Estimated by a model fitted to DFT

InP (indium monophosphide), complex formed by C at an interstitial site and Ca incorporated on the In sublattice
functional: estimated HSE06
binding energy for neutral defects (positive means attraction): 1.46 eV